Machine-learning estimates, not calculations

Task: estimate the ML-predicted r2SCAN+rVV10 result for NaH(100) [Fm$\bar{3}$m] grown on BeTe(110) [F$\bar{4}$3m].
Answer: interfacial work of separation 0.24 J/m2

Q: What does ML-predicted r2SCAN+rVV10 give for Zr(10$\bar{1}$1) [P6$_3$/mmc] grown on MgB$_4$(101) [Pnma] (remark: this method failed a lab check: work of separation)?
A: The interfacial work of separation is 3.11 J/m2.

Q: What does ML-predicted r2SCAN+rVV10 give for SiC$_2$N$_4$(100) [Pn$\bar{3}$m] grown on Ba$_2$PCl(10$\bar{1}$4) [R$\bar{3}$m]?
A: The interfacial work of separation is 0.85 J/m2.

Task: estimate the ML-predicted r2SCAN+rVV10 result for ZrO$_2$(001) [P4$_2$/nmc] grown on GeS(100) [Pnma].
Answer: interfacial work of separation 0.34 J/m2

Q: What does ML-predicted r2SCAN+rVV10 give for Immm K2PtS2(011) on F-43m GaAs(100)?
A: The interfacial work of separation is 0.66 J/m2.

Q: What does ML-predicted r2SCAN+rVV10 give for Os(0001) on Cu2O(111) (cuprite structure) (remark: this method failed a lab check: a work of adhesion's change between two substrates)?
A: The interfacial work of separation is 2.73 J/m2.

Q: What does ML-predicted r2SCAN+rVV10 give for YB$_4$(100) [P4/mbm] grown on SnF$_4$(001) [I4/mmm] (remark: this method failed a lab check: work of separation)?
A: The interfacial work of separation is 2.13 J/m2.

Q: What does ML-predicted r2SCAN+rVV10 give for V$_2$C(110) [Pbcn] grown on Ti$_2$O(01$\bar{1}$1) [P$\bar{3}$m1]?
A: The interfacial work of separation is 3.62 J/m2.